Estimates from a network trained on simulations for possibly hypothetical materials (not calculations).

When SrHgO₂ (R3̄m) (at 300 K) is calculated with ML-r²SCAN, the median speed (heat carriers) is 2.2 km/s. When Li₂Mg₄ReIO₁₂ (P1̄) (at 300 K) is calculated with ML-r²SCAN, the median speed (heat carriers) is 3.4 km/s. When SrAl3In5O13 (Pm) (at 300 K) is calculated with ML-r²SCAN, the median speed (heat carriers) is 3.0 km/s. When Hg3OCl4 (P213) (at 300 K) is calculated with ML-r²SCAN, the median speed (heat carriers) is 1.07 km/s. We ran ML-r²SCAN on Be₃₁ZnC₁₆ (I4̄3m) (at 300 K) and found that its median speed (heat carriers) is 6.6 km/s. When MgIn₂TiO₆ (C2/c) (at 300 K) is calculated with ML-r²SCAN, the median speed (heat carriers) is 3.1 km/s. When Ba3CdIrO6 (C2/c) (at 300 K) is calculated with ML-r²SCAN, the median speed (heat carriers) is 2.3 km/s. When MgGaAlO4 (Imma) (at 300 K) is calculated with ML-r2SCAN+U, the median speed (heat carriers) is 5.1 km/s. We ran ML-r2SCAN+rVV10 on Rb₄MgBr₆ (R3̄c) (at 300 K) and found that its median speed (heat carriers) is 1.4 km/s. When barium hydride (Imm2) (at 300 K) is calculated with ML-r²SCAN, the median speed (heat carriers) is 2.0 km/s. We ran ML-r2SCAN+rVV10 on SrCaInBS₅ (I4̄2m) (at 300 K) and found that its median speed (heat carriers) is 2.3 km/s. When CsIrF₄ (P2/c) (at 300 K) is calculated with ML-r2SCAN+U, the median speed (heat carriers) is 1.6 km/s. We ran ML-r²SCAN on Ba₂SrWN₄ (Fddd) (at 300 K) and found that its median speed (heat carriers) is 1.7 km/s. We ran ML-r²SCAN on Na₂HgO₂ (I4/mmm) (at 300 K) and found that its median speed (heat carriers) is 2.1 km/s. We ran ML-r²SCAN on elpasolite K₂NaCrF₆ (at 300 K) and found that its median speed (heat carriers) is 2.7 km/s. We ran ML-r²SCAN on NaSbN2 (I-42d) (at 300 K) and found that its median speed (heat carriers) is 3.0 km/s. We ran ML-r²SCAN on Zn₂MnO₄ (Imma) (at 300 K) and found that its median speed (heat carriers) is 3.5 km/s. When TlBiF₆ (R3̄) (at 300 K) is calculated with ML-r²SCAN, the median speed (heat carriers) is 1.8 km/s. When Ca₂YCuSi₂O₉ (P1) (at 300 K) is calculated with ML-r²SCAN, the median speed (heat carriers) is 3.5 km/s. When Ba2SrCdAl2F14 (C2/c) (at 300 K) is calculated with ML-r²SCAN, the median speed (heat carriers) is 2.1 km/s. When ordered GaTe₀.₂₅Se₀.₇₅ (P6₃mc) (at 300 K) is calculated with ML-r2SCAN+rVV10, the median speed (heat carriers) is 1.9 km/s. When La₂ScSbO₇ (Imma) (at 300 K) is calculated with ML-r²SCAN, the median speed (heat carriers) is 3.3 km/s. We ran ML-r2SCAN+rVV10 on Ca2GeBr6 (P-31m) (at 300 K) and found that its median speed (heat carriers) is 1.5 km/s. When rubidium metatitanate (C2/c) (at 300 K) is calculated with ML-r²SCAN, the median speed (heat carriers) is 2.4 km/s. When CoInWO₆ (P4₂nm) (at 300 K) is calculated with ML-r2SCAN+U, the median speed (heat carriers) is 3.2 km/s. When Sr3ZrTiSnO9 (C2) (at 300 K) is calculated with ML-r²SCAN, the median speed (heat carriers) is 2.9 km/s. When SrMnZn2CuF10 (Pmna) (at 300 K) is calculated with ML-r²SCAN, the median speed (heat carriers) is 2.2 km/s. When cesium bismuth molybdate (P2/c) (at 300 K) is calculated with ML-r²SCAN, the median speed (heat carriers) is 1.4 km/s. We ran ML-r2SCAN+U on Sr₂YIn₃O₈ (P4/mmm) (at 300 K) and found that its median speed (heat carriers) is 2.7 km/s. When CrHfAsO6 (P-31c) (at 300 K) is calculated with ML-r2SCAN+U, the median speed (heat carriers) is 3.4 km/s. We ran ML-r²SCAN on La₂ZrTiSe₂O₅ (P1̄) (at 300 K) and found that its median speed (heat carriers) is 2.6 km/s. When Mg₉Te₂SeS₆ (P1) (at 300 K) is calculated with ML-r2SCAN+rVV10, the median speed (heat carriers) is 2.5 km/s.